Q: What does ML-r²SCAN with HSE06 band edges give for InAlAs2(001) with a Zr2Rh overlayer (remark: this method failed a lab check)?
A: The electron barrier is 0.41 eV.

Task: estimate the ML-r²SCAN with HSE06 band edges result for diamond(111) with a TiPt3 overlayer (remark: this method failed a lab check).
Answer: electron barrier 4.22 eV

Q: What does ML-r²SCAN with HSE06 band edges give for InGaAs2(001) with a PtBi overlayer (remark: this method failed a lab check)?
A: The electron barrier is 0.04 eV.

Q: What does ML-r²SCAN with HSE06 band edges give for Ge(100) with an IrSn2 overlayer (remark: this method failed a lab check)?
A: The electron barrier is 0.69 eV.

Q: What does ML-r²SCAN with HSE06 band edges give for diamond(110) with a Zr2Pd overlayer (remark: this method failed a lab check)?
A: The electron barrier is 4.34 eV.

Q: What does ML-r²SCAN with HSE06 band edges give for AlSb(001) with a TaPd3 overlayer (remark: this method failed a lab check)?
A: The electron barrier is 1.01 eV.

Q: What does ML-r²SCAN with HSE06 band edges give for Mo2B on AlSb(001) (remark: this method failed a lab check)?
A: The electron barrier is 0.98 eV.

Task: estimate the ML-r²SCAN with HSE06 band edges result for CuGa2 on Si(001) (remark: this method failed a lab check).
Answer: electron barrier 0.60 eV

Task: estimate the ML-r²SCAN with HSE06 band edges result for β-Ga2O3(001) with a Sc2Pt overlayer (remark: this method failed a lab check).
Answer: electron barrier -0.12 eV

Task: estimate the ML-r²SCAN with HSE06 band edges result for 3C-SiC(110) with an OsB2 overlayer (remark: this method failed a lab check).
Answer: electron barrier 0.64 eV

Task: estimate the ML-r²SCAN with HSE06 band edges result for Si(110) with a Ti2Ga3 overlayer, with P segregated at the interface (remark: this method failed a lab check).
Answer: electron barrier 0.33 eV

Q: What does ML-r²SCAN with HSE06 band edges give for LaGa2 on H-terminated diamond(111) (remark: this method failed a lab check)?
A: The electron barrier is 3.62 eV.

Task: estimate the ML-r²SCAN with HSE06 band edges result for α-Ga2O3(11-20) with a Ti2In5 overlayer (remark: this method failed a lab check).
Answer: electron barrier 0.54 eV

Q: What does ML-r²SCAN with HSE06 band edges give for TiSi on 4H-SiC(000-1) (remark: this method failed a lab check)?
A: The electron barrier is 1.18 eV.

Task: estimate the ML-r²SCAN with HSE06 band edges result for Cd2SeTe(001) with a Zr5Ge3 overlayer (remark: this method failed a lab check).
Answer: electron barrier -0.06 eV

Q: What does ML-r²SCAN with HSE06 band edges give for Ge(100) with an Au3Cu overlayer (remark: this method failed a lab check)?
A: The electron barrier is 0.64 eV.

Task: estimate the ML-r²SCAN with HSE06 band edges result for ZnO(10-10) with a Nb4N5 overlayer (remark: this method failed a lab check).
Answer: electron barrier -0.07 eV

Task: estimate the ML-r²SCAN with HSE06 band edges result for InAlP2(001) with a VNi3 overlayer (remark: this method failed a lab check).
Answer: electron barrier 1.11 eV

Task: estimate the ML-r²SCAN with HSE06 band edges result for NiZn on Si(110), with segregated As (remark: this method failed a lab check).
Answer: electron barrier 0.33 eV

Task: estimate the ML-r²SCAN with HSE06 band edges result for Hf2Cu on 6H-SiC(0001) (remark: this method failed a lab check).
Answer: electron barrier 0.92 eV

Q: What does ML-r²SCAN with HSE06 band edges give for Si(100) with a WN overlayer (remark: this method failed a lab check)?
A: The electron barrier is 0.39 eV.

Task: estimate the ML-r²SCAN with HSE06 band edges result for Ge(110) with a HfSn overlayer (remark: this method failed a lab check).
Answer: electron barrier 0.49 eV

Task: estimate the ML-r²SCAN with HSE06 band edges result for Nb3Os on Si(111), with segregated Pd (remark: this method failed a lab check).
Answer: electron barrier 0.49 eV

Q: What does ML-r²SCAN with HSE06 band edges give for AlGaN2(000-1) with a WNi4 overlayer (remark: this method failed a lab check)?
A: The electron barrier is 2.31 eV.

Q: What does ML-r²SCAN with HSE06 band edges give for V3Sn on β-Ga2O3(100) (remark: this method failed a lab check)?
A: The electron barrier is 0.39 eV.

Q: What does ML-r²SCAN with HSE06 band edges give for Si(110) with a La2Sn5 overlayer, with Au segregated at the interface (remark: this method failed a lab check)?
A: The electron barrier is 0.63 eV.

Task: estimate the ML-r²SCAN with HSE06 band edges result for GaN(000-1) with a V4As3 overlayer (remark: this method failed a lab check).
Answer: electron barrier 0.85 eV

Task: estimate the ML-r²SCAN with HSE06 band edges result for GaN(0001) with a LaPb3 overlayer (remark: this method failed a lab check).
Answer: electron barrier 0.98 eV

Q: What does ML-r²SCAN with HSE06 band edges give for PtPb4 on SiGe(001) (remark: this method failed a lab check)?
A: The electron barrier is 0.81 eV.

Q: What does ML-r²SCAN with HSE06 band edges give for GaN(0001) with a Zr3Ga2 overlayer (remark: this method failed a lab check)?
A: The electron barrier is 0.49 eV.

Task: estimate the ML-r²SCAN with HSE06 band edges result for Si(110) with a VH2 overlayer (remark: this method failed a lab check).
Answer: electron barrier 0.36 eV

Task: estimate the ML-r²SCAN with HSE06 band edges result for c-BN(110) with a PdSn3 overlayer (remark: this method failed a lab check).
Answer: electron barrier 2.24 eV